Neural-network predictions for possibly hypothetical materials (not calculations).

formula & space group & theory & plasma energy ħω_p [eV] \\
\hline
hexagonal Ba3 C7 He1 Hf6 Zr2 & P-6, No. 174 & ML-r²SCAN & 2.40 \\
Tm3Cu4Si4 & Immm & ML-r²SCAN & 3.29 \\
Ti8AlGe2Ru2 & P21/m & ML-r²SCAN & 1.75 \\
hexagonal Au2 Bi1 Cd1 & P-6m2, No. 187 & ML-r²SCAN & 6.42 \\
monoclinic Bi1 Ge1 La4 O2 & P2/m, No. 10 & ML-r2SCAN+rVV10 & 2.53 \\
orthorhombic Pt13 Sn3 & Amm2, No. 38 & ML-r²SCAN & 3.33 \\
orthorhombic Co5 Rh1 Ti6 & Immm, No. 71 & ML-r²SCAN & 3.64 \\
SmMnReB3 & C2/m & ML-r²SCAN & 1.89 \\
rhombohedral Hf1 In3 N8 Y3 & R-3m, No. 166 & ML-r²SCAN & 2.12 \\
tetragonal Ga1 Mg1 Ni1 Pt1 & I-4m2, No. 119 & ML-r²SCAN & 6.64 \\
tetragonal Cu8 In1 O16 Sr7 & I-4m2, No. 119 & ML-r2SCAN+U & 1.83 \\
orthorhombic La2 P1 Pd3 & Fmmm, No. 69 & ML-r²SCAN & 2.06 \\
rhombohedral Ge3 Ni1 Sc6 Si5 W3 & R3m, No. 160 & ML-r²SCAN & 1.79 \\
monoclinic Cu2 Ga1 Pd12 V3 & C2/m, No. 12 & ML-r²SCAN & 2.46 \\
rhombohedral Ge1 P3 S4 Y8 & R-3m, No. 166 & ML-r²SCAN & 4.43 \\
tetragonal Ga1 In2 Ru2 & P4/mbm, No. 127 & ML-r²SCAN & 3.48 \\